Calculated results with some random noise added

When La on Hf's site next to interstitial H in monoclinic HfO2 is calculated with approximate HSE06 (remark: the host may rearrange around La_Hf–H_i(+2)), the energy of the +2/+1 transition above the valence band top is 0.23 eV.
When Cl in place of one C atom in 4H-SiC is calculated with approximate HSE06, the (+2/+1) level measured from the valence band maximum is 2.49 eV.
When Si on Ga's site next to a vacancy of Zn in InGaZnO4 (space group P2/m) (an ordered alloy) is calculated with approximate HSE06 (remark: the host may rearrange around Si_Ga–v_Zn(+2); a lower state of Si_Ga–v_Zn(+2) may be missing), the +2/-1 level, VBM-referenced is 0.94 eV.
We ran approximate HSE06 on Ge on the Zr site paired with substitutional N on the O sublattice in monoclinic ZrO2 (remark: Ge_Zr–N_O(+5) has rearranged away from the named sites) and found that its energy of the +5/+4 transition above the valence band top is 0.73 eV.
We ran approximate HSE06 on the V_Al defect directly beside a single B atom replacing Al in 2H-AlN (remark: B_Al–v_Al can rearrange into a lower defect) and found that its transition level above valence band (+1/0) is 1.38 eV.
We ran approximate HSE06 on a nearest-neighbor pair of a Ta_Hf substitution and a C_O substitution in HfZrO4 (space group Pc) (an ordered alloy) and found that its thermodynamic -1/-3 level above the valence band is 5.13 eV.